Calculated results with some random noise added

Calculations on the O-Hf pair (Oᵢ–Hf(In)) in IGZO [#10] (an ordered alloy) with approximate HSE06 hybrid DFT yield a (2+/+) charge transition level above the VBM of 0.68 eV.
With approximate HSE06 hybrid DFT, we obtain for the Zr-Al pair (ZrHf–AlHf) in m-hafnia (remark: the host may rearrange around Al_Hf–Zr_Hf(+1)) a (+/0) charge transition level below the CBM of 4.77 eV.
Calculations on the vacancy-Sn pair (VGa–SnGa) in monoclinic gallium(III) oxide with approximate HSE06 hybrid DFT (remark: Sn_Ga–v_Ga can rearrange into a lower defect; v_Ga can rearrange into a lower defect) yield a complex binding energy (neutral pair from neutral constituents, energy cost of separating the pair) of 3.78 eV.
With approximate HSE06 hybrid DFT, we obtain for the Ge-Ca pair (GeAl–CaAl) in corundum (aluminum oxide) a complex binding energy ((Ca(Al)–Ge(Al)) (q = +2) formed from Ca(Al) (q = +1) + Ge(Al) (q = +1), energy cost of separating the pair) of -0.11 eV.
With approximate HSE06 hybrid DFT, we obtain for the Ga-C pair (GaZr–CO) in monoclinic zirconium dioxide a complex binding energy ((C(O)–Ga(Zr)) (q = +1) formed from C(O) (q = +2) + Ga(Zr) (q = -1), energy cost of separating the pair) of 2.23 eV.
Calculations on the Sn-N pair (SnSi–NO) in α-quartz silicon dioxide [#154] with approximate HSE06 hybrid DFT yield a complex binding energy ((N(O)–Sn(Si)) (q = -1) formed from N(O) (q = -1) + Sn(Si) (q = 0), energy cost of separating the pair) of -0.1 eV.
With approximate HSE06 hybrid DFT, we obtain for the W-Ga pair (WHf–GaHf) in ordered Hf₀.₅Zr₀.₅O₂ [#7] (an ordered alloy) (remark: a level of Ga_Hf–W_Hf may be missing) a (0/-) charge transition level above the VBM of 3.83 eV.